Estimated by a model fitted to DFT

Pt(111)/N-terminated ε-Fe2N-type Ta2N(11−21) interface / ML-predicted r2SCAN+rVV10 (remark: this method has passed no lab check, and failed one on pairs that react) / W_sep: 3.11 J m-2
Na(110) on W5Si3(101) (W5Si3 structure) / ML-predicted r2SCAN+rVV10 (remark: this method has passed no lab check, and failed one on pairs that react) / W_sep: 1.5 J m-2